Machine-learning estimates, not calculations

## film of Os(0001) on ZnTiO3(10−14) (ilmenite structure)
ML-r2SCAN+rVV10 results
remark: this method failed a lab check: a work of adhesion's change between two substrates
work of separation: 1.78 J m-2

## cubic HfB12(100) on top of cubic Cu3VS4(110)
ML-r2SCAN+rVV10 results
remark: this method failed a lab check: work of separation
work of separation: 1.34 J m-2

## orthorhombic TaNi3(100) on top of tetragonal Nb4N5(100)
ML-r2SCAN+rVV10 results
work of separation: 2.95 J m-2

## bcc Cr(110) on top of cubic BaF2(111)
ML-r2SCAN+rVV10 results
remark: this method failed a lab check: work of separation
work of separation: 0.66 J m-2

## Al(111) on Ti-ended Ti2GaC(0001) (211 MAX structure)
ML-r2SCAN+rVV10 results
remark: this method has passed no lab check, and failed one on pairs that react
work of separation: 3.74 J m-2

## film of Cr(110) on Ca-terminated CaZrO3(010) (orthorhombic perovskite structure)
ML-r2SCAN+rVV10 results
remark: this method failed a lab check: a work of adhesion's change between two substrates
work of separation: 1.3 J m-2

## tetragonal Mo2N(100) on top of hexagonal Li3P(10-10)
ML-r2SCAN+rVV10 results
remark: this method failed a lab check: work of separation
work of separation: 1.22 J m-2

## film of La(001) on CoSi2(110) (fluorite structure)
ML-r2SCAN+rVV10 results
remark: this method has passed no lab check, and failed one on pairs that react
work of separation: 3.06 J m-2